Surrogate-model predictions

[ML-estimated r2SCAN+rVV10] Au(111) (Fm-3m)/AuZn(111) (Pm-3m): interfacial work of separation = 2.2 J m-2
[ML-estimated r2SCAN+rVV10] Ba5Ta4O15(0001) (P-3m1)/K3P(10-10) (P6_3/mmc): interfacial work of separation = 1 J m-2